Surrogate-model predictions

P63/mmc WSe2(0001) on I4/mmm Ba2SnO4(001) | ML-predicted r2SCAN+rVV10 | interface separation energy 0.41 J/m^2
film of cubic ZrRh3(100) on cubic Ir(111) | ML-predicted r2SCAN+rVV10 | interface separation energy 5.07 J/m^2